Machine-learning estimates, not calculations

| formula | theory | remark | W$_{sep}$ [J m⁻²] |
|---|---|---|---|
| IrGe(011) [Pnma] grown on Ag2BaSnSe4(001) [I222] | estimated r²SCAN+rVV10 | this method failed a lab check: work of separation | 0.83 |
| Ca(001)–BeO(10$\bar{1}$0) interface | estimated r²SCAN+rVV10 | this method failed a lab check: a work of adhesion's change between two substrates | 0.53 |
| rhombohedral BiI$_{3}$(0001) deposited on hexagonal ZnS(0001)A [4H polytype] | estimated r²SCAN+rVV10 | - | 0.56 |
| hexagonal Sc$_{5}$Si$_{3}$(10$\bar{1}$0) deposited on B$_{27}$-TiB(001) | estimated r²SCAN+rVV10 | - | 3.42 |
| Pm-3m YPt3(111) on I41/amd YPO4(110) | estimated r²SCAN+rVV10 | this method failed a lab check: work of separation | 1.46 |
| tetragonal Mo$_{5}$Si$_{3}$(110) deposited on cubic SrCl$_{2}$(111) | estimated r²SCAN+rVV10 | this method failed a lab check: work of separation | 0.72 |
| orthorhombic ZrSi(001) deposited on orthorhombic AgCu$_{2}$PS$_{4}$(010) | estimated r²SCAN+rVV10 | this method failed a lab check: work of separation | 1.5 |
| pyrite-type PdAs$_{2}$(111) deposited on antifluorite Li$_{2}$O(111) | estimated r²SCAN+rVV10 | this method failed a lab check: work of separation | 0.75 |
| hexagonal TiSe(10$\bar{1}$0) deposited on hexagonal Mg(10$\bar{1}$0) | estimated r²SCAN+rVV10 | - | 0.93 |
| Cmcm Sr3Sn2O7(100) on Pbca PdSe2(001) | estimated r²SCAN+rVV10 | - | 0.5 |
| NaTl-type LiGa(111) deposited on cubic VH$_{2}$(111) | estimated r²SCAN+rVV10 | - | 1.1 |
| tetragonal NbO$_{2}$(100) deposited on cubic PbSe(110) | estimated r²SCAN+rVV10 | - | 0.48 |
| orthorhombic FeAl$_{6}$(100) deposited on delafossite PtCoO$_{2}$(01$\bar{1}$2) | estimated r²SCAN+rVV10 | - | 2.89 |
| trigonal GaAsO$_{4}$(01$\bar{1}$2) deposited on SiO$_{2}$(001) [I$\bar{4}$2d] | estimated r²SCAN+rVV10 | - | 2.54 |
| P-6m2 WC(10-10) on I4/m Nb5Se4(110) | estimated r²SCAN+rVV10 | - | 2.08 |
| P41212 SiO2(001) on F-43m NdPdBi(110) | estimated r²SCAN+rVV10 | - | 1.78 |